Rough figures, taken from calculations and perturbed at random

formula	system	theory	Fermi-level-dependent binding energy at mid-gap [eV]
4H-SiC	B_Si-Ge_Si complex	approximate HSE06	0.09